GaSb0.125As0.875/GaP0.125As0.875 heterostructure, strained to InAs (110) by ML-HSE06 + spin-orbit coupling (remark: this method failed a lab check) => hole barrier from the first layer into the second layer 0.09 eV
Pt3Sn/CdTe(110) interface by ML-r²SCAN => interfacial energy γ 0.70 J m⁻²
a-Hf–Al–O–N (29.8 at.% Hf, 13.4 at.% Al, 11.4 at.% O and 45.5 at.% N) by ML-r²SCAN+rVV10 (remark: a learned potential made the glass) => Young modulus 177 GPa
V2AlC on Si(001) by ML-r²SCAN => interfacial energy γ 0.80 J m⁻²
Cs3OAt in P63/mmc, (10-10) surface by ML-r²SCAN+rVV10 => VBM depth below vacuum 2.95 eV
Sc3Nb2WC6 in P4/mmm, #123 by ML-r²SCAN => shear modulus μ 189 GPa
Th5As4Te in Immm, #71, (010) face by ML-r²SCAN => workfunction 2.94 eV
KCr2Fe3O11 in C2/c, #15 by ML-r²SCAN+U => hole effective mass 6.5 m_0
K4La3ScS8 in R-3m by ML-HSE => estimated VBM–CBM gap 3.25 eV
wurtzite-derived Mg2PN3, Si_N by ML-HSE (remark: further charges may be stable) => (0/-) charge transition level above the VBM 2.42 eV
Yb3Ge5 on α-Ga2O3(0001) by ML-r²SCAN => interfacial energy γ -2.74 J m⁻²
amorphous Zn60Ga26As14 oxide by ML-r²SCAN+rVV10 (remark: a learned potential made the glass) => density 5.23 g cm⁻³
La2Ni5Ga3 in Cmc21, #36 by ML-r²SCAN => plasma frequency 2.46 eV
Y6MgRh2 in Immm by ML-r²SCAN => shear modulus μ 23.0 GPa
amorphous Hf63Y31Ti6 oxynitride with 26% N by ML-r²SCAN+rVV10 (remark: a learned potential made the glass) => formation energy per atom -3.21 eV per atom
TiNbMn in I4mm, (112) surface by ML-r²SCAN+rVV10 => workfunction 3.88 eV